Machine-learning estimates, not calculations

compound  case  method  remark  E(0/-1) - E_VBM [eV]
m-hafnium(IV) oxide  Nb replacing Hf next to Nb replacing Hf (NbHf–NbHf)  ML-predicted HSE06  shallow levels aren't counted  4.45